Values estimated by a neural network for possibly hypothetical materials:

K2NiVF7 in Imma by ML-HSE → reflectance R (hν < E$_g$) 0.0363
Ti$_6$Se$_9$S$_2$O in Cmm2 by ML-r2SCAN+rVV10 → VLT (10 nm film) 40.2 %